Approximate values from a learned model for real and hypothetical materials

Compound, Method, Remark, Result
BiSc/amorphous HfO2 interface, ML-r²SCAN, a learned potential made the glass, unrelaxed work of separation 1.99 J/m2
"Ge/Si1−xGex (x = 0.28125) heterojunction, strained to GaAs (110)", ML-HSE06+SOC, this method failed a lab check, VBO (Ge − Si0.71875Ge0.28125) 0.45 eV
BL CoCl2, ML-r²SCAN+rVV10, this method failed a lab check, interlayer separation energy 0.207 J/m2
interface between Au(001) and LaAlO3(10−14), ML-r²SCAN+rVV10 with HSE06 band edges, -, electron injection barrier 2.06 eV